Surrogate-model predictions

LaRh(010)/SrMg₂N₂(101̄1) interface | ML-predicted r²SCAN+rVV10 (remark: this method failed a lab check: work of separation) | work of separation per unit area 0.78 J/m²
CuAl(101̄)/Cu₃Al(001) interface | ML-predicted r²SCAN+rVV10 | work of separation per unit area 3.27 J/m²
AgMg(110) deposited on CoO-terminated PtCoO₂(011̄1) (delafossite structure) | ML-predicted r²SCAN+rVV10 (remark: this method has passed no lab check, and failed one on pairs that react) | interface separation energy 2.31 J/m²
CuBS₂(103)/FeP₂(001) interface | ML-predicted r²SCAN+rVV10 | work of separation per unit area 1.32 J/m²
TiTc(110)/WB(112) interface | ML-predicted r²SCAN+rVV10 | work of separation per unit area 5.21 J/m²
WB(001)/Zn₂V₂O₇(021) interface | ML-predicted r²SCAN+rVV10 (remark: this method failed a lab check: work of separation) | work of separation per unit area 0.94 J/m²
Ti₂GaN(0001)/ZnTiO₃(0001) interface | ML-predicted r²SCAN+rVV10 (remark: this method failed a lab check: work of separation) | work of separation per unit area 3.02 J/m²
Ti₃Ge(110)/TbHg(110) interface | ML-predicted r²SCAN+rVV10 | work of separation per unit area 2.56 J/m²
CdP₂(010)/NiSi₃P₄(100) interface | ML-predicted r²SCAN+rVV10 | work of separation per unit area 1.47 J/m²
K(100)/Ir₄Si₅(001) interface | ML-predicted r²SCAN+rVV10 | work of separation per unit area 1.29 J/m²
Cr₂AlC(101̄0)/Cu(100) interface | ML-predicted r²SCAN+rVV10 | work of separation per unit area 2.36 J/m²
Sr(111) deposited on CaZrO₃(001) (orthorhombic perovskite structure) | ML-predicted r²SCAN+rVV10 (remark: this method failed a lab check: a work of adhesion's change between two substrates) | interface separation energy 0.75 J/m²